ML-r²SCAN with HSE06 band edges gives Sc$_2$Pt/Ge (110) (remark: this method failed a lab check) a Schottky barrier to the conduction band of 0.4 eV.

ML-r²SCAN with HSE06 band edges predicts that La$_3$In/GaP (001) (remark: this method failed a lab check) has a Schottky barrier to the conduction band of 0.8 eV.

ML-r²SCAN with HSE06 band edges gives TiRe/AlGaSb$_2$ (001) (remark: this method failed a lab check) a Schottky barrier to the conduction band of 0.5 eV.

ML-r²SCAN with HSE06 band edges gives ScH$_2$/InAlP$_2$ (001) (remark: this method failed a lab check) a Schottky barrier to the conduction band of 0.8 eV.

ML-r²SCAN with HSE06 band edges gives ZrPd$_3$/SiGe (110) (remark: this method failed a lab check) a Schottky barrier to the conduction band of 0.7 eV.

ML-r²SCAN with HSE06 band edges predicts that Nb5Sb4 on In2AsP(001) (remark: this method failed a lab check) has a Schottky barrier to the conduction band of 0.0 eV.

ML-r²SCAN with HSE06 band edges gives TiFe/H-terminated diamond (111) (remark: this method failed a lab check) a Schottky barrier to the conduction band of 4.4 eV.

ML-r²SCAN with HSE06 band edges predicts that Pd$_2$Si/O-terminated diamond (110) (remark: this method failed a lab check) has a Schottky barrier to the conduction band of 3.6 eV.